Approximate values from a learned model for possibly hypothetical materials

K3Sc2US6 (#12), T = 300 K by ML-r²SCAN+rVV10 -> C_V 1.59 MJ/(m³ K)